Note: every value here is a machine-learned estimate of the named method's result; none was calculated or measured. Some random noise has been added.

Modelling Nb (110) bonded to TiAl-terminated antiperovskite-structured Ti$_{3}$AlN (111) with chlorine at 13.1 atoms per nm² in between (remark: not checked against measurements) with ML-predicted r²SCAN, one finds that the relaxed work of separation is about 2.2 J/m2.
System: La (111) on MnP-structured PdSi (011) with 6.0 atoms/nm² of silicon trapped beneath the film (remark: this method has passed no lab check, and failed one on pairs that react); functional: ML-predicted r2SCAN+rVV10; relaxed separation work (lower of the values for leaving the impurity on the film or on the substrate): 2.5 J/m2.
For reference, the ML-predicted r2SCAN+rVV10 work of separation (relaxed separated slabs minus the joined interface, per unit area, with the impurity on its preferred side) for Cu (111) on paratellurite-structured TeO$_{2}$ (101) with 8.1 atoms of fluorine per square nanometre trapped beneath the film (remark: this method failed a lab check: a work of adhesion's change between two substrates) is 0.42 J/m2.
For a system consisting of CrB-structured VB (101) coated with Sc (0001), with a sheet density of 1.0e15 sulfur atoms per cm² at the boundary (remark: this method has passed no lab check, and failed one on pairs that react), the ML-predicted r2SCAN+rVV10 relaxed film-substrate work of separation is 1.7 J/m2.
[ML-predicted r²SCAN] The work of adhesion (energy per area to part the interface into relaxed surfaces, leaving the impurity where the energy is lower) for the W (110)/rutile-structured IrO$_{2}$ (100) junction incorporating 1.3e15 atoms/cm² of nitrogen (remark: not checked against measurements) is 2.64 J/m2.
Using ML-predicted r2SCAN+rVV10, we find that the separation energy per unit area (after relaxation, impurity kept on the side that minimizes the energy) for a film of Mg (0001) on B-terminated aluminium diboride-structured ScB$_{2}$ (11-21) with chromium at a coverage of 0.57 ML at the interface (remark: this method has passed no lab check, and failed one on pairs that react) is 2.2 J/m2.
Using ML-predicted r²SCAN, we find that the interfacial work of separation (both surfaces relaxed, impurity retained by the one that binds it more strongly) for a layer of AgMg (110) on a substrate of Si-terminated 312 MAX-structured Ti$_{3}$SiC$_{2}$ (0001) with 1.2e15 atoms/cm² of zirconium sandwiched between them (remark: not checked against measurements) is about 2.23 J/m2.
The ML-predicted r²SCAN work of separation after relaxation for the Sb (0001)/ruthenium diboride-structured RuB$_{2}$ (110) interface after the addition of 3.8e14 fluorine atoms per square centimetre (remark: not checked against measurements) is 0.3 J/m2.
The predicted separation energy per unit area (after relaxation, impurity kept on the side that minimizes the energy) for a film of Ni (001) on rock salt-structured MgO (001) with 7.6 oxygen atoms per square nanometre at the interface (remark: not checked against measurements), using ML-predicted r²SCAN, is 0.8 J/m2.
We consider rock salt-structured LiF (001) coated with Al (001), with 2.8 atoms/nm² of phosphorus at the boundary (remark: not checked against measurements), for which the ML-predicted r²SCAN relaxed adhesion energy (work per area to split the interface, minimized over which surface keeps the impurity) is about 0.26 J/m2.
With the ML-predicted r²SCAN functional, the relaxed separation energy per unit area for Ni (111)/rutile-structured RuO$_{2}$ (110) with chlorine impurities at 7.7e14 cm⁻² between film and substrate (remark: not checked against measurements) works out to 0.2 J/m2.
The interfacial work of separation (both surfaces relaxed, impurity retained by the one that binds it more strongly) that ML-predicted r2SCAN+rVV10 assigns to the Ta (110)/Ti-terminated Mn5Si3-structured Ti$_{5}$Si$_{3}$ (0001) boundary decorated with fluorine at a dose of 9.8e14 cm^-2 (remark: this method has passed no lab check, and failed one on pairs that react) is 1.4 J/m2.
The table lists the ML-predicted r²SCAN relaxed separation energy per unit area for anti-CdI2-structured Ta$_{2}$C (01-12) covered first with 5.3 atoms of fluorine per square nanometre and then with TiAl (101) (remark: not checked against measurements) as 1.4 J/m2.
For the interfacial work of separation for a film of Fe (110) on ZrO$_{2}$ (001) (baddeleyite type) with 7.5e14 manganese atoms per square centimetre at the interface (remark: not checked against measurements), the ML-predicted r²SCAN value is about 1.57 J/m2.
Within ML-predicted r2SCAN+rVV10, the relaxed work of separation for TiAl (101) on HfO$_{2}$ (111) (baddeleyite type) with an amount of sulfur equivalent to 0.50 ML between them (remark: this method failed a lab check: a work of adhesion's change between two substrates) comes to 0.55 J/m2.
Property: relaxed film-substrate work of separation; system: Ag (111) in contact with C-terminated tungsten carbide-structured WC (0001) across an interface containing 11.7 atoms of sulfur per square nanometre (remark: this method has passed no lab check, and failed one on pairs that react); ML-predicted r2SCAN+rVV10 value: 0.45 J/m2.
Applied to the Ni (001)/ZrO$_{2}$ (100) (polar orthorhombic hafnia type) stack with 5.8 atoms of oxygen per square nanometre between the layers (remark: not checked against measurements), ML-predicted r²SCAN gives the impurity-modified work of separation as 0.9 J/m2.
For an interface holding an amount of nitrogen equivalent to 0.60 ML between Rh (111) and orthorhombic perovskite-structured SrHfO$_{3}$ (001) (remark: this method failed a lab check: a work of adhesion's change between two substrates), the ML-predicted r2SCAN+rVV10 relaxed work of separation is about 0.99 J/m2.
